crystal & space group & theory & plasma frequency ωp [eV] \\
\hline
cubic trinickel aluminide & No. 216 & ML-r²SCAN & 4.23 \\